* NbRh$_{3}$–InP(100) interface: ML-r2SCAN meta-GGA interface energy 0.07 J/m²